Formula & Symmetry & Case & Functional & Remark & Result \\
\hline
ZnFe3Al4 & P4/mmm & - & ML-r2SCAN & without LO-TO splitting & highest optical phonon frequency at Γ 377 1/cm \\
TiCr₂Cd₂As₄(101̄) slab & C2/m & - & ML-RPBE & - & DFT-RPBE CO adsorption energy -0.7 eV \\
Ag(111) on SiC(11−20) (4H structure) & - & - & ML-r²SCAN+rVV10 & this method failed a lab check & work of separation (WoS) 1.9 J/m^2 \\
Y₂ZrRh₂ & Immm & neutral Rh-site vacancy, Rh-rich & ML-r²SCAN+rVV10 & - & formation energy E_f 2.7 eV \\
MgGa₆GeP₈ & I4̄2m & - & ML-r2SCAN & - & predicted E_g 1.6 eV \\
Ti4NbN5 & I4/m & (121) surface & ML-r2SCAN & - & E_vac − E_F 2.8 eV \\
β-(AlₓGa₁₋ₓ)₂O₃ (x = 0.25)–β-AlₓIn₁₋ₓGaO₃ (x = 0.75) heterointerface, pseudomorphic on β-Al₀.₇₅In₀.₅Ga₀.₇₅O₃(2̄01) & - & - & an ML model of a dielectric-dependent hybrid+SOC & this method failed a lab check & conduction-band offset (second layer minus the first layer) 0.2 eV \\
Ti₂VO₅ & Pnma & - & ML-HSE06, on the structure from r²SCAN+U & - & high-frequency relative permittivity 6.7 \\